# Learned estimates of DFT results for real and hypothetical materials (not simulated directly)

[ML-r2SCAN+rVV10 with HSE06 band edges] Fm-3m CaS(100) on I-42d CuAlS2(101), fit 2: barrier height for electrons going from CuAlS2 to CaS = -0.29 eV
[ML-r2SCAN+rVV10 with HSE06 band edges] Pbcn CaNb2O6(100) on P42/mnm GeO2(101): barrier height for electrons going from GeO2 to CaNb2O6 = 3.40 eV
[ML-r2SCAN+rVV10 with HSE06 band edges] hexagonal CdSe (11-20)/cubic GaP (110) stack: barrier height for electrons going from GaP to CdSe = -1.31 eV
[ML-r2SCAN+rVV10 with HSE06 band edges] Ia-3 Y2O3(110) on Fd-3m Si(100), fit 3: barrier height for electrons going from Si to Y2O3 = 0.91 eV
[ML-r2SCAN+rVV10 with HSE06 band edges] rhombohedral Bi2Te2Se (0001)/tetragonal BiOF (001) stack: barrier height for electrons going from BiOF to Bi2Te2Se = -1.98 eV
[ML-r2SCAN+rVV10 with HSE06 band edges] rhombohedral Ba2BiSbO6 (01-12)/rhombohedral Al2O3 (11-23) stack: barrier height for electrons going from Al2O3 to Ba2BiSbO6 = -3.57 eV
[ML-r2SCAN+rVV10 with HSE06 band edges] monoclinic NdS2 (100)/cubic SrTiO3 (100) stack (remark: 4f levels left out): barrier height for electrons going from SrTiO3 to NdS2 = -0.39 eV
[ML-r2SCAN+rVV10 with HSE06 band edges] rhombohedral CaCN2 (01-12)/rhombohedral RbLaO2 (10-14) stack: barrier height for electrons going from RbLaO2 to CaCN2 = 0.25 eV
[ML-r2SCAN+rVV10 with HSE06 band edges] rhombohedral BaNiF6 (10-10)/tetragonal BaHfN2 (001) stack: barrier height for electrons going from BaHfN2 to BaNiF6 = -1.34 eV
[ML-r2SCAN+rVV10 with HSE06 band edges] P-3m1 CaZn2P2(0001) on P63/mmc K3As(0001): barrier height for electrons going from K3As to CaZn2P2 = 0.85 eV
[ML-r2SCAN+rVV10 with HSE06 band edges] tetragonal Pb2ZrTiO6 (100) [perovskite (110)]/orthorhombic PdP2O6 (010) stack: barrier height for electrons going from PdP2O6 to Pb2ZrTiO6 = 1.04 eV
[ML-r2SCAN+rVV10 with HSE06 band edges] I41/amd BaCu2O2(001) on I-42m Cu2ZnGeS4(001): barrier height for electrons going from Cu2ZnGeS4 to BaCu2O2 = 0.85 eV
[ML-r2SCAN+rVV10 with HSE06 band edges] C2221 Y3TaO7(100) on F-43m BN(110): barrier height for electrons going from BN to Y3TaO7 = -0.94 eV
[ML-r2SCAN+rVV10 with HSE06 band edges] orthorhombic GeSe (100)/orthorhombic TlF (100) stack: barrier height for electrons going from TlF to GeSe = -0.85 eV
[ML-r2SCAN+rVV10 with HSE06 band edges] chalcopyrite AgGaTe2 (101)/trigonal Te (10-10) stack: barrier height for electrons going from Te to AgGaTe2 = 0.45 eV
[ML-r2SCAN+rVV10 with HSE06 band edges] orthorhombic KO (111)/tetragonal LaOF (001) stack: barrier height for electrons going from LaOF to KO = 0.57 eV
[ML-r2SCAN+rVV10 with HSE06 band edges] P-AuBr (001)/hexagonal Na3P (0001) stack, lattice match 3: barrier height for electrons going from Na3P to AuBr = 0.13 eV
[ML-r2SCAN+rVV10 with HSE06 band edges] orthorhombic ZrGeTe4 (010)/wurtzite-stannite Cu2MgSiSe4 (110) stack: barrier height for electrons going from Cu2MgSiSe4 to ZrGeTe4 = -0.98 eV
[ML-r2SCAN+rVV10 with HSE06 band edges] cubic IrP3 (100)/tetragonal SnO2 (100) stack, lattice match 2: barrier height for electrons going from SnO2 to IrP3 = 1.42 eV
[ML-r2SCAN+rVV10 with HSE06 band edges] cubic CsBr (110)/rhombohedral GeTe (11-20) stack: barrier height for electrons going from GeTe to CsBr = 2.96 eV
[ML-r2SCAN+rVV10 with HSE06 band edges] P-3m1 BaMg2Sb2(0001) on C2/c Ta2O5(100): barrier height for electrons going from Ta2O5 to BaMg2Sb2 = 0.76 eV
[ML-r2SCAN+rVV10 with HSE06 band edges] I4/mcm Ba3SiO5(112) on F-43m InAs(110): barrier height for electrons going from InAs to Ba3SiO5 = 3.90 eV
[ML-r2SCAN+rVV10 with HSE06 band edges] Pnnm RuAs2(010) on P63mc ZnO(11-20): barrier height for electrons going from ZnO to RuAs2 = -0.05 eV
[ML-r2SCAN+rVV10 with HSE06 band edges] orthorhombic Ag3PS4 (010)/cubic InP (110) stack: barrier height for electrons going from InP to Ag3PS4 = 0.51 eV
[ML-r2SCAN+rVV10 with HSE06 band edges] C2/c V2Se9(110) on I-42d CuBSe2(110), fit 2: barrier height for electrons going from CuBSe2 to V2Se9 = -1.13 eV
[ML-r2SCAN+rVV10 with HSE06 band edges] tetragonal LuPO4 (100)/orthorhombic AlInN2 (100) [wurtzite (11-20)] stack: barrier height for electrons going from AlInN2 to LuPO4 = 3.23 eV
[ML-r2SCAN+rVV10 with HSE06 band edges] monoclinic In2Ge2O7 (010)/rosiaite-type PbSb2O6 (10-11) stack: barrier height for electrons going from PbSb2O6 to In2Ge2O7 = -0.60 eV
[ML-r2SCAN+rVV10 with HSE06 band edges] cubic PbSe (100)/cubic GaAs (110) stack, lattice match 2: barrier height for electrons going from GaAs to PbSe = -0.92 eV
[ML-r2SCAN+rVV10 with HSE06 band edges] trigonal BeF2 (10-10)/perovskite LaLuO3 (100) stack: barrier height for electrons going from LaLuO3 to BeF2 = 0.10 eV
[ML-r2SCAN+rVV10 with HSE06 band edges] CaFe2O4-type SrIn2O4 (001)/TiO2 (101) (I4_1/amd) stack: barrier height for electrons going from TiO2 to SrIn2O4 = 0.14 eV
[ML-r2SCAN+rVV10 with HSE06 band edges] P3121 AlPO4(0001) on C2/c Nb2O5(100): barrier height for electrons going from Nb2O5 to AlPO4 = 3.19 eV
[ML-r2SCAN+rVV10 with HSE06 band edges] cubic CoCr2O4 (110)/orthorhombic InGaN2 (010) [wurtzite (10-10)] stack: barrier height for electrons going from InGaN2 to CoCr2O4 = 1.85 eV